| formula | space group | theory | remark | result |
|---|---|---|---|---|
| CsSiBO4 | Pna21 | ML-r2SCAN meta-GGA | - | effective mass of holes 4.3 m_0 |
| amorphous germanium-tellurium-sulfur (28 at.% Ge, 7 at.% Te and 65 at.% S) | - | ML-r2SCAN+D3 | a learned potential made the glass | energy of formation (E_form) -0.21 eV atom⁻¹ |
| amorphous silicon-nitrogen-oxygen-hydrogen (30 at.% Si, 25 at.% N, 25 at.% O and 20 at.% H, 2.001 g/cc) | - | ML-r2SCAN+rVV10 | a learned potential made the glass | modulus of elasticity 79 GPa |
| amorphous indium-tellurium-selenium (29 at.% In, 47 at.% Te and 24 at.% Se) | - | ML-r2SCAN+rVV10 | a learned potential made the glass | formation energy relative to the pure elements -0.28 eV atom⁻¹ |
| Li6VZn2BiC | I-4m2 | ML-r2SCAN meta-GGA | - | predicted VBM–CBM gap 0.00 eV |
| GaAu4La2Si3 | P-4m2 | ML-r2SCAN meta-GGA | - | K_0 114 GPa |
| MgTiO3 (10−14) (ilmenite type)–Ag (001) interface | - | ML-r2SCAN+rVV10 with HSE06 band edges | - | E_c − E_F at the interface 1.08 eV |
| Al4NbLi3S10 | C2 | ML-r2SCANh | - | ε(0) 9.7 |
| amorphous Hf0.7La0.3O1.13N0.48 on monolayer MoS2 | - | ML-r2SCAN with hybrid band edges | a learned potential made the glass; this method failed a lab check | conduction band offset (CBO, Hf0.7La0.3O1.13N0.48 relative to MoS2) 2.61 eV |
| Re2LaSi2 | I4/mmm | ML-r2SCAN meta-GGA | - | E_f -0.49 eV atom⁻¹ |
| Pb0.5Ba0.5HfO3/KNbO3 heterojunction, coherently strained to (001)-oriented Ba0.5Ca0.5Hf0.5Ti0.5O3 | - | an ML model of a dielectric-dependent hybrid with spin–orbit coupling | this method failed a lab check | CBO (KNbO3 relative to Ba0.5Pb0.5HfO3) -1.60 eV |
| HgZn3Te4 | I-42m | ML-r2SCAN meta-GGA | - | high-frequency dielectric constant ε_∞ (r2SCAN) 8.8 |